Learned estimates of DFT results for materials that may not exist (not first-principles results).

Q: What does ML-r2SCAN+rVV10 give for hexagonal Au1 P2 Rb5 in P63/mmc?
A: The shear modulus is 8.0 GPa.

Q: What does ML-r2SCAN+rVV10 give for W(110) on top of RuO2(110) (remark: this method failed a lab check)?
A: The work of separation is 3.93 J/m².

Task: estimate the ML-r2SCAN+rVV10 with HSE06 band edges result for Ni(001) on top of MgTiO3(0001).
Answer: electron barrier 1.66 eV

Task: estimate the ML-DFT (PBEsol) result for hexagonal B1 Fe1 La1 Ni3 in P6/mmm.
Answer: phonon-limited resistivity at 300 K 50 μΩ cm

Q: What does ML-r2SCAN+rVV10 give for Be and Cd on each other's sites in Cd3BeSe4 in I-42m (charge: 0)?
A: The energy to exchange two nearby atoms is 0.30 eV.

Q: What does ML-r2SCAN+rVV10 give for rhombohedral Hg4 In5 Te1 in R-3m?
A: The estimated band gap is 0.00 eV.

Task: estimate the ML model of the study of adsorption in HSE06+D4 (starting from r2SCAN's structures) result for the (110) surface of Ba2CdN2 in I4/mmm.
Answer: adsorption energy of CO by HSE06+D4 -1.48 eV

Task: estimate the ML-r2SCAN meta-GGA result for Mg4Ti2ZnSN2 in C2/m.
Answer: estimated band gap 0.00 eV

Task: estimate the ML-r2SCAN+rVV10 with HSE06 band edges result for P6/mmm SrPd5(11-21) on top of Fm-3m CdF2(111) (remark: this method failed a lab check).
Answer: electron barrier 0.44 eV

Q: What does ML-r2SCAN+U+rVV10 give for cubic Br6 Cr1 Cs2 K1 in Fm-3m?
A: The mean electron mass is 2.53 m_e.

Q: What does ML-r2SCAN+rVV10 with HSE06 band edges give for the Pnma GdGaO3(100)/Ama2 Sr2SnS4(010) heterojunction (remark: 4f levels left out)?
A: The valence offset (film less substrate) is -1.74 eV.

Task: estimate the ML-r2SCAN with HSE06's shift result for a-(SiO2)0.814(ZrO2)0.155(Al2O3)0.031 (remark: a learned potential made the glass; this method failed a lab check).
Answer: estimated Tauc gap 6.03 eV

Q: What does ML-r2SCAN meta-GGA give for the (102) surface plane of tetragonal Be1 Li2 S4 Si1 in I-4?
A: The ionization energy is 6.21 eV.

Q: What does ML-r2SCAN+rVV10 give for Fm-3m VN(100) on top of Fm-3m NaF(100) (remark: this method failed a lab check)?
A: The work of separation is 0.47 J/m².

Q: What does an ML model of a dielectric-dependent hybrid + SOC give for the junction between β-Al0.25In0.25Ga1.5O3 and β-Ga0.5Al1.5O3, pseudomorphic on β-AlGaO3(−201) (remark: this method failed a lab check)?
A: The hole barrier from the first layer into the second is 0.60 eV.

Task: estimate the ML-r2SCAN meta-GGA result for IrPt7 in Fm-3m.
Answer: phonon-limited resistivity at 300 K 15.3 μΩ cm

Task: estimate the ML-r2SCAN meta-GGA result for Na2AlIO6 in P21/c.
Answer: mean electron mass 0.48 m_e

Task: estimate the ML-r2SCAN+rVV10 result for a-Zr0.39Ba0.39Hf0.22O0.98N0.42 (remark: a learned potential made the glass).
Answer: Young's modulus 77 GPa

Task: estimate the ML-r2SCAN+rVV10 result for P-3m1 ZrTe2(0001) on top of P42/nmc ZrO2(101) (remark: this method failed a lab check).
Answer: work of separation 0.37 J/m²

Task: estimate the ML-r2SCAN+rVV10 result for C5H8O3S in P-1.
Answer: estimated band gap 4.47 eV

Task: estimate the ML-r2SCAN with HSE06's shift result for amorphous Hf45Co40Al15 oxide (remark: a learned potential made the glass; this method failed a lab check).
Answer: estimated Tauc gap 4.22 eV

Q: What does an ML model of the study of a defect (r2SCAN, against HSE06's band edges) give for the H interstitial (H_i) in orthorhombic As2 Ga1 Li1 Rb2 in Ibam (remark: further charges may be stable)?
A: The defect's formation energy in mid-gap, under the growth that favours it is 1.55 eV.

Q: What does ML-HSE06 hybrid DFT give for a-Ga7Si20Te46Se27 (remark: a learned potential made the glass)?
A: The estimated gap without tail states is 1.79 eV.

Q: What does ML-TASK give for tetragonal Cd1 Hg1 S2 in I-42d?
A: The estimated band gap is 1.33 eV.

Q: What does ML-r2SCAN meta-GGA give for Ta77W23 metallic glass (2.537 g/cc) (remark: a learned potential made the glass)?
A: The static dielectric constant is 17.3.

Task: estimate the ML-r2SCAN+rVV10 result for P6/mmm VB2(10-11) on top of Pnna BiNbO4(010) (remark: this method failed a lab check).
Answer: work of separation 0.61 J/m²

Task: estimate the ML-r2SCAN meta-GGA result for amorphous Te55Fe45 oxide (remark: a learned potential made the glass).
Answer: static dielectric constant 18.5

Q: What does ML-r2SCAN, without spin-orbit coupling, over all directions give for MoN2 in P6422?
A: The mean electron mass is 0.34 m_e.

Task: estimate the ML-r2SCAN with HSE06's shift result for a-As13Se87 (remark: a learned potential made the glass; this method failed a lab check).
Answer: estimated Tauc gap 1.48 eV

Task: estimate the ML-r2SCAN meta-GGA result for the (201) surface plane of orthorhombic Al1 Au5 Co4 in Cmmm.
Answer: work function 4.92 eV

Q: What does ML-r2SCAN+rVV10 give for bilayer NbSiTe4 (remark: this method failed a lab check)?
A: The work of separation is 0.338 J/m².

Task: estimate the ML-r2SCAN with HSE06's shift result for a-Ge19Si50Te31 (remark: a learned potential made the glass; this method failed a lab check).
Answer: estimated Tauc gap 0.80 eV